Estimates, from a fitted model

Columns: ML-estimated melting temperature [K]; ML-estimated formation enthalpy [eV per atom]; ML-estimated Debye temperature θ_D [kelvin]; ML-estimated bulk modulus B [GPa]
Mo3.52Ge0.48 is 2400 -0.08 430 256
Ga3Au2 [P-3m1] is 690 -0.22 190 95
LaAg0.75Rh0.25 [Pm-3m] is 1100 -0.39 150 54
KTlSe2 is 870 -0.75 150 20.8
Pm2Se3 is 2000 -2.1 250 76
B3PbI13 is 440 -0.20 97 9.5
YHf is 1900 -0.07 220 62
Zn0.97Bi0.03O is 2000 -1.8 400 138
Sb2Pb is 730 -0.06 170 38.9
GaBS3 is 1000 -0.74 320 38.3
Ho3AsBr12 is 740 -1.7 140 16.6
MgAu2 is 1300 -0.43 190 108
F is 78 -0.22 160 4.01
Rb3CeBr6 [Fm-3m] is 960 -2.1 130 14.2
CeGa3 is 1500 -0.59 280 81
RuCd2 [Fm-3m] is 1200 0.09 250 108
K2SI6 is 700 -0.64 120 14.0
Mn23Te6 is 1400 -0.15 270 71
Cl2OSe is 260 -0.57 150 9.0
Zr2ClF5 [P21/c] is 1100 -3.4 290 34.4
Cs2CoHgBr7 is 680 -1.2 110 13.8
CoBr3 is 500 -0.59 150 14.9
Rb3NaO2 is 870 -1.2 200 29.4
Tm26In9Rh8 is 1400 -0.71 200 73
SiB2O5 is 1200 -2.9 750 85
SmRu4 is 1900 -0.05 260 190
CuPb2F6 is 1000 -2.2 250 59
Cs4Zn3O5 [C2/c] is 1200 -1.6 210 43.4
SrSn2 is 1100 -0.53 210 36.8
SrMoSe4 is 1200 -0.9 180 33.6
Ba3SiCl2 is 1300 -1.7 190 27.2